monolayer HfSe2 on RuO2(110) by ML-r²SCAN+rVV10 with HSE06 band edges (remark: this method failed a lab check) -> electron barrier 0.70 eV
junction between GaP and MgS0.25Se0.75, (001) orientation, at the in-plane lattice constant of GaAs0.357Sb0.643 by ML-HSE06+SOC (remark: this method failed a lab check) -> electron barrier from the first layer into the second 0.75 eV
MgF2(101) [P4_2/mnm]/KBr(100) [Fm-3m] junction by ML-r²SCAN+rVV10 with HSE06 band edges -> valence offset (film less substrate) -3.19 eV
Mg(HSO4)2 (space group P21/c), at 300 K by ML-r²SCAN -> isotopically pure lattice thermal conductivity 2.12 W/(m K)
a-Al0.59Hf0.41O0.682N0.682 by ML-r²SCAN+rVV10 (remark: a learned potential made the glass) -> density 6.46 g/cm³
(0001)-oriented ordered Hf10.5Zr1.5RhN10 surface (space group P6_3/mmc) by ML-RPBE -> adsorption energy of OH by RPBE -1.39 eV
(110)-oriented bcc Sr surface by ML-r²SCAN -> work function 2.67 eV
(100)-oriented ScCo7Ga16 surface (space group I4/mmm) by ML-r²SCAN -> surface energy 1.27 J/m²